All values below are estimates from a machine-learned model of what the named method would give, not calculations or measurements. Some random noise has been added.

ML-HSE06 puts the binding energy (drop in energy from two distant neutral defects to one neutral pair) for interstitial Ti and interstitial Fe side by side in InP (F-43m) at 1.9 eV.
The binding energy (drop in energy from two distant neutral defects to one neutral pair) that ML-HSE06 assigns to monoclinic HfO2 with a single Ni interstitial sitting right next to the Fe_Hf substitutional defect is about 5.6 eV.
The ML-HSE06 data give the pair binding energy (neutral charge states, negative if unbound) for the nearest-neighbour pair of S at a site normally held by N and one Sn atom in place of a host B atom in bulk hexagonal BN as 3.3 eV.
For a pair of adjacent defects in SrTiO3 (I4/mcm) comprising S at a site normally held by O and the Zr interstitial, the neutral-pair binding energy (positive when the pair is more stable than its separate neutral parts) expected from ML-HSE06 is 0.9 eV.
For the defect-pair binding energy of the In monovacancy next to one Al atom in an interstitial position in In0.5Ga0.5As, with In and Ga in alternate (001) planes (the real alloy is mostly random) (remark: all defects neutral), ML-HSE06 yields 4.2 eV.
[ML-HSE06] The neutral-state binding energy for substitutional Fe on the Zn site and Bi on the O sublattice in adjacent positions in the ZnO (P63mc) lattice is about 1.98 eV.
The value we adopt for the ML-HSE06 pairing energy (isolated neutral defects minus neutral pair, positive if bound) of the nearest-neighbour pair of a single B interstitial and the N_i defect in monoclinic ZrO2 is about 4.6 eV.
The ML-HSE06 functional places the defect-pair binding energy (all species neutral, positive for attraction) for Cu at an interstitial site in the first coordination shell of a single S atom replacing O in ZnO at -0.18 eV.
Density functional theory with ML-HSE06 puts the pair binding strength (energy by which the neutral pair lies below its separate neutral constituents) for Se substituting for O directly beside vanadium at a site normally held by Al in Al2O3 (C2/m) at 0.0 eV.
Method: ML-HSE06; property: pair stabilization energy (energy saved by combining two neutral defects into a neutral complex); structure: monolayer WSe2 containing As on the Se sublattice and a single Mg atom replacing W as nearest neighbours; value: about 0.68 eV.
The association energy (energy released on pairing, with all species neutral) that ML-HSE06 assigns to the Si_Sc substitutional defect in the first coordination shell of an interstitial Ru atom in bixbyite Sc2O3 is 1.5 eV.
The ML-HSE06 number for the pair stabilization energy (energy saved by combining two neutral defects into a neutral complex) of the As-on-Zr substitution and Zn on the Zr sublattice side by side in monoclinic ZrO2 is 3.95 eV.
This section concerns the Sb-on-Ge substitution as a nearest neighbour of an interstitial Pd atom in GeO2 (P42/mnm), whose pair binding strength (energy by which the neutral pair lies below its separate neutral constituents) in ML-HSE06 is 0.08 eV.
The ML-HSE06 result for the defect binding energy (pair and separate parts all uncharged, positive means bound) of one Mo atom in an interstitial position next to substitutional Te on the O site in anatase TiO2 is about 0.6 eV.
The pair dissociation energy (energy needed to split the neutral pair into isolated neutral defects) obtained with ML-HSE06 for the O interstitial with Ni at an interstitial site as its nearest neighbour in BAs (F-43m) is 1.0 eV.
Property: defect-pair binding energy; system: the 1NN complex of the Ni-on-Si substitution with a single Au interstitial in 4H-SiC (remark: all defects neutral); ML-HSE06 value: 3.8 eV.
Turning to one Mn atom in an interstitial position as a nearest neighbour of O on the S sublattice in bulk 2H-WS2 (remark: all defects neutral), the ML-HSE06 pairwise binding energy amounts to 1.3 eV.
Note that the ML-HSE06 neutral-pair binding energy for an interstitial S atom as a nearest neighbour of O substituting for N in GaN is 2.6 eV.
